YAlTe2 in Pm; ML-r²SCAN+rVV10; estimated E_g: 0.04 eV
SrHf8MgScN13 in Cmc21; ML-r²SCAN; shear elastic modulus: 105 GPa
a-Ge51Se21Si14Te14; ML-r²SCAN (remark: a learned potential made the glass); static relative permittivity: 18.9
lithium niobate in R-3, Cl_O center; ML-r²SCAN with HSE06 band edges (remark: further charges may be stable); (+1/0) donor level above the valence band: 4.05 eV